Estimated by a model fitted to DFT

1. P63/mmc Nb2GaC(0001) on Pm-3m BaSnO3(110): surrogate r2SCAN+rVV10 (remark: this method failed a lab check: work of separation) work of interfacial separation 3.65 J/m2
2. δ-NbN (100)/cubic AgBr (100) junction: surrogate r2SCAN+rVV10 (remark: this method failed a lab check: work of separation) work of interfacial separation 0.9 J/m2
3. cubic YH2 (111)/SnSe (111) [Cmcm] junction: surrogate r2SCAN+rVV10 (remark: this method failed a lab check: work of separation) work of interfacial separation 1.33 J/m2
4. tetragonal Ta2Ni (110)/hexagonal YGa2 (0001) junction: surrogate r2SCAN+rVV10 work of interfacial separation 3.76 J/m2